# Approximate values from a learned model (not simulated directly)

[ML-r2SCAN+rVV10 with HSE06 band edges] cubic K2O(110)/stannite-type Cu2CdGeTe4(001) heterostructure: barrier height for holes going from K2O to Cu2CdGeTe4 = -0.81 eV
[ML-r2SCAN] cubic Ag in Fm-3m, cubic, dilute Rh impurity: E_sol relative to the pure solute element = 0.75 eV
[ML-PBEsol+U] tetragonal SrY3Ti4O12 in P4_2cm, tetragonal: static εr = 35.0
[ML-r2SCAN] tetragonal CoY4Zn3 in I4/mmm, tetragonal, (0 0 1) surface: r2SCAN-calculated oxygen adsorption energy ΔE_O = -3.04 eV
[ML-r2SCAN with HSE06 band edges] Ru2P/GaN(10-10) (remark: this method failed a lab check): Schottky barrier to the conduction band = 1.04 eV
[ML-HSE06 with spin–orbit coupling] InxAl1−xSb (x = 0.0625)/Al0.625Ga0.375As0.6875Sb0.3125 heterojunction on a (001) ZnTe substrate (remark: this method failed a lab check): barrier height for electrons going from In0.0625Al0.9375Sb to Al0.625Ga0.375As0.6875Sb0.3125 = -0.33 eV
[ML-r2SCAN+rVV10 with HSE06 band edges] cubic Cd3BaTe4 in P-43m, cubic, Te antisite on the Cd site, in the growth limit that most favours this defect (remark: further charges may be stable): defect formation energy with EF halfway between the VBM and CBM = 1.39 eV
[ML-r2SCAN] Pd6Ag2BP in R-3, (01-12) surface: r2SCAN-calculated oxygen adsorption energy ΔE_O = 0.30 eV
[ML-r2SCAN+rVV10 with HSE06 band edges] monolayer HfS2 on Au(110) (remark: this method failed a lab check): Schottky barrier to the conduction band = 0.29 eV
[ML-r2SCAN+rVV10] monoclinic Hg2Te2RhBr4 in P2_1/c, monoclinic: effective hole mass = 2.04 mₑ
[ML-r2SCAN+rVV10] rhombohedral Np8Co3IrSe4 in R-3m, rhombohedral, Co–Ir antisite pair, charge: 0: energy required to interchange two atoms on nearby lattice sites = 0.00 eV
[ML-HSE06] triclinic V3Bi2RuO12 in P-1, triclinic: ε_inf = 5.59
[ML-r2SCAN+D3] glassy Ge–Si–S (9 at.% Ge, 20 at.% Si and 71 at.% S) (remark: a learned potential made the glass): energy of formation per atom = -0.45 eV/atom
[ML-r2SCAN+rVV10] glassy B-Al-Si-O-N (cation ratio B:Al:Si = 65:18:17, N/(N+O) = 0.13) (remark: a learned potential made the glass): E = 53 GPa
[ML-r2SCAN] monoclinic Ca3Au3Al in C2/m, monoclinic: ħω_p = 3.37 eV
[ML-HSE06 with spin–orbit coupling] In0.625Al0.25Ga0.125As/GaAs on InAs(001) (remark: this method failed a lab check): barrier height for holes going from In0.625Al0.25Ga0.125As to GaAs = -0.34 eV
[ML-r2SCAN] cubic Cu in Fm-3m, cubic, dilute Mn impurity: E_sol relative to the pure solute element = 0.16 eV
[ML-r2SCAN+rVV10] monoclinic Co2(O2)F2 in C2/m, monoclinic, (1 1 -2) surface: surface energy per unit area = 0.80 J m⁻²
[ML-r2SCAN] cubic RhSn2 in Fm-3m, cubic, (2 1 1) surface: surface energy per unit area = 0.96 J m⁻²
[ML-r2SCAN+rVV10 with HSE06 band edges] monolayer InSe on Zn(10-10) (remark: this method failed a lab check): Schottky barrier to the conduction band = 0.24 eV
[ML-HSE06 on a learned potential's paths] monoclinic CuMoO4 in P2/c, monoclinic, O vacancy (V_O) diffusion, ion charge: -2, path: the easiest: migration energy = 0.85 eV
[ML-r2SCAN] tetragonal NbIr7 in P4/mmm, tetragonal, (1 0 1) surface: surface energy per unit area = 3.11 J m⁻²
[ML-RPBE] monoclinic BaSn2Bi in Cm, monoclinic, (2 2 -1) surface: DFT-RPBE adsorption energy E_ads of O = -0.23 eV
[ML-r2SCAN on a learned potential's paths] rhombohedral GdInO2 in R-3m, rhombohedral, In vacancy (V_In) diffusion, ion charge: 1, path: the easiest: migration energy = 0.72 eV